| crystal | theory | estimated second layer's gap [eV] |
|---|---|---|
| Zn0.25Mg0.75S/GaAs0.875P0.125 on In0.375Al0.625P(001) | ML-HSE06 with spin–orbit coupling | 1.48 |